Formula; Symmetry; Functional; Electron band mass [mₑ]
monoclinic SbAsSe4; P2_1/c, No. 14; ML-r2SCAN+rVV10; 0.51
monoclinic Hg2MgRb2S4; C2/m, No. 12; ML-r²SCAN; 0.33
tetragonal N2H8P3O8; P4bm, No. 100; ML-r2SCAN+U+rVV10; 0.66
hexagonal YB3O6; P6_3/mmc, No. 194; ML-r²SCAN; 0.74